Values estimated by a neural network for possibly hypothetical materials.

With ML-r²SCAN shifted to the HSE06 gap, we obtain for CuZnW2O8 in P1 a RI at 589 nm of 2.2.
Calculations on Rb2SeCl4 in I4/mmm with ML-DD-r²SCANH with spin-orbit coupling yield an energy by which the lowest direct gap exceeds the band gap with the DD-r2SCANH functional of 0.09 eV.
Calculations on Hf2PuO6 in P-3m1 with ML-r²SCAN shifted to the HSE06 gap yield an ordinary-ray index of refraction at a wavelength of 589 nm of 2.2.
Calculations on BaAc6Se6N8 in P2_1/c with ML-r²SCAN + spin-orbit coupling yield a r2SCAN band gap with spin-orbit coupling of 1.6 eV.
With ML-r²SCAN, we obtain for Y2Zn3Si8Pd12Au15 in P-4m2 an imaginary part of the dielectric constant due to interband transitions at 2 eV of 15.
Calculations on LiCrB2O5(OH) in Ama2 with ML-r²SCAN+U yield a density of states effective mass for electrons of 5 m0.
Calculations on Cu5FeSc6O13 in P-6m2 (at 300 K) with ML-r²SCAN+U yield a phonon thermal conductivity (κ_ph) of 14 W/(m·K).
With ML-r²SCAN+rVV10, we obtain for CeO2(110) with a Mg(0001) overlayer (remark: this method failed a lab check) a contact angle of 3 degrees.
With ML-r²SCAN, we obtain for Hf2Fe5InB2 in Cmc2_1 a highest plasma frequency ω_p in any direction of 2.7 eV.
Calculations on Ni2MnS3 in Imm2 with ML-r²SCAN yield a min(E_non-FM) − E_FM of 1 meV per magnetic atom.
With ML-r²SCAN, we obtain for Y3RhGa3Mn2 in P-62m a Poisson ratio (ν) of 0.26.
With ML-r²SCAN, we obtain for SrInB6Pd3Pt14 in I-42m a reflectivity at 633 nm of 57 %.
With ML-r²SCAN, we obtain for RhNb3(AsO4)6 in R3 a m_e* along c of 7 m0.
With ML-r²SCAN, we obtain for NbV4N4 in P3m1 a largest site-resolved magnetic moment of 0.9 Bohr magnetons.
Calculations on YGaOSe2 in Pca2_1 (T/K = 300) with ML-r²SCAN yield a κ_L,c of 5 W/(m·K).
With ML-r²SCAN+rVV10, we obtain for Cs9K3Te4S4 in Pbcn a Young's modulus of 23 GPa.